Estimated by a model fitted to DFT

Compound & Space group & System & Method & Result \\
\hline
silicon & - & P_Si-H_i pair & ML-estimated HSE06 & binding energy with the Fermi level at the conduction band's bottom 0.95 eV \\
monoclinic HfO2 & - & complex of Ba replacing a Hf atom and an extra, interstitial Ni atom & estimated HSE06 & energy released by the reaction Ba_Hf(-1) + Ni_i(+2) → Ba_Hf–Ni_i(+1) 1.49 eV \\
cubic BN & - & C replacing a N atom next to Y on the B site & surrogate HSE06 & pair binding energy (C_N(0) + Y_B(0) → C_N–Y_B(0)) 0.69 eV \\
α-Al2O3 & - & As_Al substitution next to Hf on the Al site & ML-estimated HSE06 & binding energy (positive if they attract) (Fermi level at mid-gap) 0.6 eV \\
α-quartz SiO2 & - & V_Si-Cr_i pair & ML-estimated HSE06 & binding energy with pair and constituents neutral 7.01 eV \\
wurtzite ZnO & - & magnesium replacing a zinc atom paired with interstitial iron & ML-HSE06 & energy gain upon Mg_Zn(0) + Fe_i(+1) → Mg_Zn–Fe_i(+1) 0.03 eV \\
wurtzite GaN & P63mc & nearest-neighbour pair of a single Be interstitial and the Li interstitial & estimated HSE06 & complex binding energy with E_F at the conduction band's bottom -0.13 eV \\
HfZrO4 & Pc & 1NN complex of the Sc-on-Zr substitution with La substituting for Zr, an ordered alloy & ML-estimated HSE06 & binding energy for La_Zr(+1) + Sc_Zr(+1) → La_Zr–Sc_Zr(+2) 1.06 eV \\
beta-Ga2O3 & C2/m & zirconium in place of one gallium atom next to a sodium interstitial & ML-HSE06 & fixed-charge binding energy for Zr_Ga(+1) + Na_i(+1) → Zr_Ga–Na_i(+2) -0.34 eV \\
4H-SiC & - & nearest-neighbour configuration of a single Ag atom replacing C and a single Bi atom replacing C & ML-predicted HSE06 & neutral binding energy 2.5 eV \\
rutile TiO2 & P42/mnm & interstitial Cl beside a V_O vacancy & estimated HSE06 & binding energy when E_F lies at the host's own trapped hole's level 0.5 eV \\
zinc-blende SiGe & F-43m & Bi on Ge's site next to interstitial F, an ordered alloy & ML-estimated HSE06 & binding energy evaluated at mid-gap 0.54 eV \\
wurtzite AlN & - & one Cd atom in place of a host Al atom and In at a site normally held by Al side by side & surrogate HSE06 & complex binding energy, Cd_Al(0) + In_Al(0) → Cd_Al–In_Al(0) 0 eV \\
InGaZnO4 & P2/m & Y occupying one Zn site in the first coordination shell of the Se-on-O substitution, an ordered alloy & surrogate HSE06 & binding energy at E_F = the valence band's top -0.98 eV \\
β-Si3N4 & - & Hf_Si-Sr_Si complex & surrogate HSE06 & binding energy of the neutral pair 0.68 eV \\
hexagonal La2O3 & - & carbon at an oxygen site next to interstitial oxygen & surrogate HSE06 & equilibrium binding energy at the conduction band's bottom -0.26 eV \\